La2Y2Cu in #8
functional: ML-DFT-r2SCAN
net magnetization: 0.007 μ_B/atom

BiRhS in #198, interstitial hydrogen atom (H(i))
functional: ML-r2SCAN with HSE06 band edges
remark: further charges may be stable
trap depth E_c − E_t (+/0): 0.01 eV

HgGaSeBr in #156
functional: ML-r2SCAN+rVV10
energy separation to the next conduction band: 1.84 eV

Li15Mn6ZnAs4O28 in #36
functional: ML-r2SCAN+U
effective hole mass for density of states calculations: 10.2 m₀

BaSc2Ag9 in #166
functional: ML-DFT-r2SCAN
bandwidth of hyperbolic dispersion: 0.000 eV

Mg4Zr4InCu3 in #107
functional: ML-DFT-r2SCAN
cohesive energy per atom: 3.79 eV per atom

BaCa(BO3)F in #174
functional: ML-DFT-HSE06
optical birefringence: 0.057

MgGeSe2 in #6
functional: ML-r2SCAN+rVV10
B/G: 1.90

AuCuGe2Se4 in #42
functional: ML-r2SCAN+rVV10
B/G: 2.81

Sr3Au4Zn4 in Immm
functional: ML-DFT-r2SCAN
E_coh (SOC): 2.93 eV per atom

Y6Mg2PdPt3 in #10
functional: ML-DFT-r2SCAN
free-carrier plasma energy without interband screening: 3.14 eV

tantalum(110)–lead tungstate (101) (scheelite structure) interface
functional: ML-r2SCAN+rVV10
remark: this method failed a lab check
interfacial work of adhesion (bounded above by 2γ of the metal): 1.26 J/m²

Sr2TaO3N in #21
functional: ML-DFT-r2SCAN
lattice contribution to the static dielectric constant: 30.0

MgCd2CrN4 in Pmn21
functional: ML-DFT-r2SCAN
phonon contribution to the Helmholtz free energy (T = 1000 K): -221 meV/atom

ScMn7O12 in #36
functional: ML-DFT-r2SCAN
cohesive energy per atom: 5.35 eV per atom

LaMoB3 in #11
functional: ML-DFT-r2SCAN
second-order elastic constant C11: 351 GPa